# Neural-network predictions for possibly hypothetical materials

| compound | symmetry | system | theory | remark | result |
|---|---|---|---|---|---|
| ordered Sn0.5Si0.5 | Fm-3m, No. 225 | neutral Sn vacancy (VSn), tin-rich environment | ML-DFT (r2SCAN) | - | E_form 1.30 eV |
| uranium cobalt silicide (U3Co2Si7) | Cmmm, No. 65 | - | ML-DFT (r2SCAN) | - | plasma frequency 1.77 eV |
| non-crystalline Sn29.1Zn6.4O64.5 | - | - | ML-r2SCAN+rVV10 | a learned potential made the glass | material density 6.47 g/cm^3 |
| PdBi2/single-layer α-In2Se3 (octahedral In down) | - | - | ML-r2SCAN+rVV10 | - | rigid work of separation 0.49 J/m2 |
| AlNO4 | Cmcm, No. 63 | - | ML-r2SCAN+rVV10 | - | conduction-band effective mass 3.5 m_0 |
| ZrAl3–4H-SiC (000-1) interface | - | - | ML-r2SCAN with HSE06 band edges | this method failed a lab check | Schottky barrier to the conduction band 2.33 eV |
| OS | P212121 | - | ML-r2SCAN+rVV10 | - | ΔHf -0.67 eV per atom |
| PuF5 | I4/m | - | ML-r2SCAN+rVV10 | - | ΔHf -3.42 eV per atom |
| amorphous Ti69P31 oxynitride with 28% N | - | - | ML-r2SCAN+rVV10 | a learned potential made the glass | Young's modulus 122 GPa |
| Re (0001) on Hf-ended SrHfO3 (010) | - | - | ML-r2SCAN+rVV10 with HSE06 band edges | - | Schottky barrier to the conduction band 2.38 eV |
| non-crystalline Ta21.1Al10.4O68.5 | - | - | an ML model of a learned potential | - | mass density ρm 5.77 g/cm^3 |
| Pm-3m Sr3SnO(100) on Fm-3m MgO(100) | - | - | ML-r2SCAN+rVV10 | this method failed a lab check | work of separation 0.67 J/m2 |
| NiIn2S4 | Imma | - | ML-DFT (r2SCAN) | - | ΔHf -0.68 eV per atom |
| Dy-V-Ga compound DyV2Ga4 | I4/mmm, No. 139 | (001)-oriented surface | ML-DFT (r2SCAN) | - | surface energy σ 1.60 J/m2 |
| non-crystalline Si–Sb–Te (6 at.% Si, 77 at.% Sb and 17 at.% Te) | - | - | ML-r2SCAN+rVV10 | a learned potential made the glass | material density 5.86 g/cm^3 |
| Ag2GeMgS4 | I-4, No. 82 | neutral Ag vacancy (VAg), silver-rich environment | ML-r2SCAN+rVV10 | - | E_form 1.11 eV |
| amorphous Fe83Si10P4Zr3 | - | - | ML-DFT (r2SCAN) | a learned potential made the glass | formation energy per atom (E_form) -0.03 eV per atom |
| magnesium strontium oxide (MgSrO2) | Pmc21, No. 26 | - | ML-G0W0 with spin-orbit coupling | - | predicted energy gap 5.70 eV |
| alpha-BaCu2Se2 | - | (210)-oriented surface | ML-DFT (r2SCAN) | - | ionization energy 3.95 eV |
| MgZn2 | P63/mmc | (0001) surface | ML-DFT (r2SCAN) | - | DFT-r2SCAN OOH adsorption energy 2.28 eV |
| Fm-3m Ac (111) grown on F-43m CuI (111)A | - | - | ML-r2SCAN+rVV10 | this method failed a lab check | work of separation 1.51 J/m2 |
| Mo2Ni3P | R-3m | - | ML-DFT (r2SCAN) | - | bulk elastic modulus 273 GPa |
| In0.375Al0.625P/In0.375Al0.375Ga0.25As on In0.3125Ga0.6875As(001) | - | - | ML-HSE06 with spin–orbit coupling | this method failed a lab check | conduction band offset Ec(In0.375Al0.375Ga0.25As) − Ec(In0.375Al0.625P) -0.07 eV |
| La3In2N6 | I4/mmm | (001) surface | ML-DFT (r2SCAN) | - | surface energy σ 0.75 J/m2 |